Output of a DFT surrogate for known or invented materials (not first-principles results).

orthorhombic iodine(III) fluoride (IF3) in Pnma, orthorhombic / ML-r²SCAN + spin-orbit coupling / k-linear spin-splitting coefficient of the valence band: 0.0000 eV Å
tetragonal Y2Hf2O5S2 in I4/mmm, tetragonal / ML-r²SCAN + spin-orbit coupling / k-linear spin-splitting coefficient of the valence band: 0.0000 eV Å